CdMgO2 (Pmn21)
functional: ML-r2SCAN
integrated intensity of the strongest infrared absorption band: 526 km/mol

Zn₂OF₃ (P1̄)
functional: ML-r2SCAN+rVV10 and HSE06
integrated intensity of the strongest infrared absorption band: 287 km/mol

InSb₂S₄Cl (C2/m)
functional: ML-r2SCAN+rVV10 and r2SCAN
integrated intensity of the strongest infrared absorption band: 1448 km/mol

Ag2Ti4O9 (C2/m)
functional: ML-r2SCAN
integrated intensity of the strongest infrared absorption band: 4265 km/mol

Li2CrRuO4 (P-1)
functional: ML-r2SCAN+U and HSE06
integrated intensity of the strongest infrared absorption band: 1423 km/mol

FeGaP₂ (R3m)
functional: ML-r2SCAN
integrated intensity of the strongest infrared absorption band: 626 km/mol

Pb₃Au₂Se₆S₃ (P1̄)
functional: ML-r2SCAN+rVV10 and r2SCAN
integrated intensity of the strongest infrared absorption band: 420 km/mol

Al₄Si₉Ge₃O₃₀ (P2/c)
functional: ML-r2SCAN
integrated intensity of the strongest infrared absorption band: 4187 km/mol